According to ML-r2SCAN+rVV10 with HSE06 band edges, Sr-site Li in Sr2CaP2 [No. 72] (in the growth limit that most favours this defect) (remark: further charges may be stable) has a formation energy with Fermi level in mid gap of 0.87 eV.